# Estimates from a network trained on simulations for real and hypothetical materials (not calculations)

Calculations on In(101) (I4/mmm)/P(100) (Im-3m), fit 2 with ML-r2SCAN+rVV10 (remark: this method failed a lab check) yield a work of separation of 0.87 J/m².
With ML-r2SCAN+rVV10, we obtain for Ac2Ge2O7 (space group P2_1/c, No. 14) an estimated band gap of 4.27 eV.
With ML-r2SCAN+rVV10, we obtain for C18H20O4 (space group P-1, No. 2) a hole mass of 7.2 m_e.
With ML-r2SCAN and HSE06, we obtain for InScO3 (space group Pnma, No. 62) an electronic permittivity of 4.25.
Calculations on Pnnm CrB4(100) on R-3m LaCuO2(01-12) with ML-r2SCAN+rVV10 with HSE06 band edges (remark: this method failed a lab check) yield an electron barrier of 1.39 eV.
With ML-DFT (r2SCAN), we obtain for Y2Au4Zn3Al (space group P-4m2) an estimated band gap of 0.00 eV.
With ML-DFT (r2SCAN), we obtain for Mn2Ge8C5Se5 (space group P1) (remark: without LO-TO splitting) a top optical phonon of 970 cm-1.
Calculations on In on Cd's site in Cd5TeS4 (space group I-4m2) with ML-hybrid DFT (HSE06) (remark: further charges may be stable) yield a transition level above valence band (+1/0) of 1.34 eV.
With ML-DFT (r2SCAN), we obtain for a-SiZrBOx (Si:Zr:B = 61:29:10) (remark: a learned potential made the glass) a static dielectric constant of 6.80.
Calculations on Si3Ba on amorphous ZrO2 with ML-DFT (r2SCAN) (remark: a learned potential made the glass; this method failed a lab check) yield an effective work function of 3.57 eV.
Calculations on the CaSnO3/SrHf0.5Ti0.5O3 heterojunction, coherently strained to (001)-oriented GdScO3 with an ML model of a dielectric-dependent hybrid with spin–orbit coupling (remark: this method failed a lab check) yield an electron barrier from the first layer into the second of 0.42 eV.
Calculations on HfTe3(001) (P2_1/m)/BaO(100) (Fm-3m) with ML-r2SCAN+rVV10 (remark: this method failed a lab check) yield a work of separation of 0.42 J/m².
With ML-DFT (r2SCAN), we obtain for Zr3MnNi8 (space group R3m, No. 160) a plasma frequency of 2.40 eV.
Calculations on a-Si-B-O-N (cation ratio Si:B = 82:18, N/(N+O) = 0.6) with ML-r2SCAN+rVV10 (remark: a learned potential made the glass) yield a Young's modulus of 168 GPa.
Calculations on ZnNiF4 (space group P21/c) with ML-r2SCAN+U and HSE06 yield a static permittivity of 6.05.
With ML-r2SCAN+rVV10, we obtain for Ni(111) on a Pt2Si(101) substrate (remark: this method failed a lab check) a work of separation of 3.22 J/m².